Compound, Functional, Remark, Predicted Tauc gap [eV]
a-Si38.7Al3.4O8.7N49.2, ML-r2SCAN with HSE06's shift, a learned potential made the glass; this method failed a lab check, 4.7